Machine-learning estimates, not calculations

With ML-estimated r2SCAN+rVV10, we obtain for Fddd TiSi2(111) on R-3m SrNiF6(11-20) (remark: this method failed a lab check: work of separation) a work of separation per unit area of 2.3 J m⁻².
With ML-estimated r2SCAN+rVV10, we obtain for hexagonal BaAg5(0001)/cubic TiN(100) a work of separation per unit area of 1.2 J m⁻².